# Estimates from a network trained on simulations for materials that may not exist

ML-DFT-LDA gives tetragonal Y<sub>2</sub>MgAu<sub>3</sub> in P4mm an elastic shear modulus of 34 GPa.
ML-r2SCAN meta-GGA predicts that a cubic FeCo<sub>3</sub>(100) slab in Pm-3m has an adsorption energy E<sub>ads</sub> of O at the r2SCAN level of -0.7 eV.
ML-HSEsol gives orthorhombic InBrI<sub>2</sub> in Ibam (remark: without LO-TO splitting) a highest-frequency Γ mode without LO–TO splitting of 214 1/cm.
ML-r2SCAN meta-GGA predicts that tetragonal SnF<sub>2</sub> in P4<sub>2</sub>/mnm has a compression modulus of 36 GPa.
ML-r²SCAN on a learned potential's paths predicts that Rh vacancy (V<sub>Rh</sub>) diffusion in orthorhombic Ca<sub>2</sub>YRh in Amm2 (path: the easiest) has a migration barrier of 1.3 eV.
ML-r²SCAN on a learned potential's paths predicts that N vacancy (V<sub>N</sub>) diffusion in cubic GaN in Fm-3m (ion charge: -3, path: the easiest) has a migration barrier of 2.0 eV.
ML-r²SCAN+rVV10 gives UNi2Rb2Te4 in P-1, #2 a CBM effective mass of 4 m_0.
ML-r²SCAN with hybrid band edges gives amorphous VTaO<sub>5</sub> in contact with single-layer WSe<sub>2</sub> (remark: a learned potential made the glass; this method failed a lab check) a conduction-edge offset (VTaO<sub>5</sub> relative to WSe<sub>2</sub>) of -0.4 eV.
ML-HSE06+SOC predicts that the interface of In<sub>0.5</sub>Al<sub>0.3125</sub>Ga<sub>0.1875</sub>As with In<sub>0.3125</sub>Ga<sub>0.6875</sub>As grown on InP(001) (remark: this method failed a lab check) has a barrier height for electrons going from In<sub>0.5</sub>Al<sub>0.3125</sub>Ga<sub>0.1875</sub>As to In<sub>0.3125</sub>Ga<sub>0.6875</sub>As of -0.3 eV.
ML-r2SCAN meta-GGA predicts that a single N ↔ Si site swap in cubic SiN in Fm-3m (charge: 0) has an antisite pair formation energy (nearby sites) of 8.6 eV.
ML-r²SCAN+rVV10 with HSE06 band edges gives the Mg(0001)/single-layer WSi<sub>2</sub>N<sub>4</sub> junction (remark: this method failed a lab check) an n-type Schottky barrier height of 0.7 eV.
ML-r2SCAN meta-GGA gives orthorhombic Sr<sub>2</sub>Al<sub>2</sub>O<sub>5</sub> in Pbca a predicted E<sub>g</sub> of 4.6 eV.
ML-HSE06 hybrid DFT predicts that Cr2Ga2Cu3IrO9 in C2/m has a predicted E<sub>g</sub> of 2.8 eV.
ML-r²SCAN+rVV10 predicts that tetragonal NdTeSe<sub>3</sub>Br in P4/nmm has a formation energy from the elements of -1.1 eV/atom.
ML-r2SCAN meta-GGA gives a single Hf ↔ Zr site swap in orthorhombic ZrHf<sub>7</sub>O<sub>16</sub> in Immm (charge: 0) an antisite pair formation energy (nearby sites) of -0.1 eV.
ML-r2SCAN meta-GGA gives tetragonal Be<sub>2</sub>GeP<sub>2</sub>O in I-4m2 a compression modulus of 112 GPa.
ML-HSE06 on a learned potential's paths gives Y migration by the vacancy mechanism in Y3AlO6 in Cmc21 (charge: 3, path: the easiest) a migration barrier of 2.0 eV.
ML-r²SCAN+rVV10 gives orthorhombic CsK<sub>2</sub>AgCl<sub>4</sub> in Cmcm a compression modulus of 20 GPa.
ML-r2SCAN meta-GGA gives chromium dissolved at low concentration in hexagonal Al in P6<sub>3</sub>/mmc a solution energy referenced to the solute's elemental chemical potential of -0.2 eV.
ML-r²SCAN+rVV10 predicts that rhombohedral Cs<sub>9</sub>TlBi<sub>2</sub>Te<sub>6</sub> in R3m has a hole eff. mass of 4 m_0.
ML-r²SCAN with HSE06 band edges predicts that an YSn<sub>3</sub> contact on ZnTe(001) (remark: this method failed a lab check) has an n-type Schottky barrier height of 0.8 eV.
ML-r²SCAN+rVV10 with HSE06 band edges predicts that cubic ZnGa<sub>2</sub>O<sub>4</sub>(110)/tetragonal AlInP<sub>2</sub>(112) [zincblende (110)], fit 2 has a barrier height for holes going from ZnGa<sub>2</sub>O<sub>4</sub> to AlInP<sub>2</sub> of -2.7 eV.
ML-r²SCAN+rVV10 gives ZnCoClO6 in P312 a compression modulus of 166 GPa.
ML-r2SCAN meta-GGA predicts that tetragonal La<sub>2</sub>Ni<sub>3</sub>RhZn<sub>4</sub> in P-4m2 has a plasma frequency ω<sub>p</sub> of 3.8 eV.